Source of all values: a machine-learned model estimating the named method's output, not calculations or measurements. Some random noise has been added.

The predicted E$_{b}$ (isolated defects minus complex) for neutral pair from neutral constituents for a pair made of interstitial iron and nickel substituting for silicon in zinc-blende Si$_{0.5}$Ge$_{0.5}$ (F-43m, chemically ordered alloy), using ML-predicted HSE06, is 2.0 eV.
System: H at an interstitial site bound to a complex of one vacancy and four Al on adjoining lattice sites in Si; functional: ML-predicted HSE06; interstitial detachment energy (cost of moving the added interstitial far from the cluster, all species neutral): 1.8 eV.
The attachment energy (one extra neutral interstitial joining a neutral cluster, positive if bound) obtained with ML-predicted HSE06 for an extra Cl atom between lattice sites attached to a dopant-vacancy complex of composition Si3V in germanium (Ge) is about 2.8 eV.
The ML-predicted HSE06 neutral-interstitial binding energy for one W atom in an interstitial position added to a vacant site bordered by one Te in substitutional positions in diamond cubic Si (Fd-3m) is 3.8 eV.
ML-predicted HSE06 puts the pairing energy (neutral defects, energy cost of separating the pair) for Cu on Ge's site next to interstitial Hf in diamond-cubic Ge (Fd-3m) at 2.50 eV.
Using ML-predicted HSE06, we find that the pairing energy (positive = bound) for neutral defects for Cu at an interstitial site adjacent to Sn on a lattice site in α-Ge is -0.27 eV.
